{"compound": "CdS (100) (F-43m)/BeSe (110) (F-43m) junction", "method": "ML-r2SCAN+rVV10 with HSE06 band edges", "valence band offset of CdS with respect to BeSe [eV]": -0.36}
{"compound": "YBi2Sb3As2Se12", "space_group": "R3, #146", "method": "ML-G0W0 with spin-orbit coupling", "predicted E_gap [eV]": 1.15}